Machine-learning estimates, not calculations

* Si (Fd-3m), interstitial Cr diffusion, diamond-cubic, charge +2: estimated r2SCAN migration energy 0.86 eV
* ZnSe, S(i) with charge +2, zinc-blende: ML-estimated HSE06 migration barrier 0.89 eV
* polar orthorhombic HfO2, Y interstitial with charge +3: ML-predicted r2SCAN migration enthalpy 2.51 eV
* Al2O3 (C2/m), F migration by the interstitial mechanism, θ-phase, charge +1: ML-r2SCAN hopping barrier for long-range diffusion 1.36 eV
* CaF2 (Fm-3m), As_Ca–V_Ca complex in the -1 charge state, fluorite-type: ML-estimated HSE06 kinetic barrier to long-range diffusion 1.88 eV
* InGaAs2 (P-4m2), Be migration by the interstitial mechanism, ordered zinc-blende, charge 0: ML-estimated r2SCAN energy barrier for diffusion (excluding formation) 0.83 eV
* SiC, Ni_C bound to a nearest-neighbour C vacancy with charge 0, 3C: ML-estimated r2SCAN migration enthalpy 4.96 eV
* CdTe (F-43m), B migration by the vacancy mechanism, zinc-blende, on Cd's site, paired with a vacancy of Cd, charge -1: surrogate r2SCAN migration barrier 2.02 eV
* WSe2 (P63/mmc), interstitially diffusing Sb carrying total charge 0, bulk 2H: ML-predicted r2SCAN migration enthalpy 0.96 eV
* diamond, +2 state of the Ru interstitial: ML-HSE06 migration enthalpy 3.84 eV
* HfSiO4 (I41/amd), As hopping via vacancies, zircon-type, on O's site, paired with a vacancy of O, charge +1: ML-predicted r2SCAN rate-limiting migration barrier 2.85 eV
* zinc-blende BAs, Hf interstitial with charge +2: surrogate HSE06 migration energy 2.47 eV
* Cu2O (Pn-3m), Co atom at an interstitial site in the +2 charge state, cuprite: estimated r2SCAN rate-limiting migration barrier 0.58 eV
* Y2O3 (Ia-3), Ba substituting Y and migrating via a Y vacancy in the -4 charge state, bixbyite: ML-estimated HSE06 hopping barrier for long-range diffusion 2.65 eV
* β-Ga2O3, Fe(i)(0): estimated HSE06 kinetic barrier to long-range diffusion 0.15 eV
* Y3Al5O12 (Ia-3d), interstitial Ca diffusion, garnet, charge +2: ML-predicted r2SCAN migration barrier 0.85 eV
* SnO2 (P42/mnm), Pt in interstitial configuration, q = 0, rutile: surrogate r2SCAN rate-limiting migration barrier 0.79 eV
* CoSi2, vacancy-mediated Fe_Co (V_Co partner), fluorite-type: estimated r2SCAN migration barrier 2.71 eV
* GaSb, Sn interstitial [-2], zinc-blende: ML-HSE06 activation energy for migration 1.06 eV
* ZrSiO4 (I4_1/amd, tetragonal), interstitial vanadium diffusion, zircon-type, q=+3: ML-predicted r2SCAN meta-GGA migration barrier 0.61 eV
* litharge-type SnO, mobile interstitial W in charge state +3: estimated r2SCAN migration barrier 1.34 eV
* wurtzite AlN, Co_i [+3]: ML-HSE06 migration enthalpy 2.8 eV
* ZnS (F-43m), vanadium migration by the interstitial mechanism, zinc-blende, charge +1: ML-predicted DFT (r2SCAN) migration barrier 1.05 eV
* ZnO, Au_i(+3), wurtzite: ML-predicted r2SCAN migration barrier 1.28 eV
* LiTaO3, Ga interstitial [+1], rhombohedral: ML-predicted r2SCAN activation energy for migration 1.02 eV
* MgO, Sr interstitial, q = +2, rock-salt: ML-predicted r2SCAN migration barrier 2.04 eV
* GaAs (F-43m), migration of interstitial Ni, zinc-blende, charge +2: estimated r2SCAN migration energy 0.6 eV
* Si3N4 (P63/m), migration of interstitial Cr, β-phase, charge +3: ML-estimated r2SCAN hopping barrier for long-range diffusion 0.54 eV
* GaP, Mn_i with charge +1, zinc-blende: surrogate r2SCAN long-range migration barrier 0.56 eV
* BeO (P63mc), Cl_O-V_O pair [+1], wurtzite: surrogate r2SCAN migration barrier 5.67 eV
* SiGe, ordered as zinc blende (the real alloy is random), interstitial La atom carrying total charge +3: surrogate HSE06 energy barrier for diffusion (excluding formation) 1.57 eV
* BN (F-43m), Br migration by the interstitial mechanism, zinc-blende, charge -1: estimated r2SCAN energy barrier for diffusion (excluding formation) 2.54 eV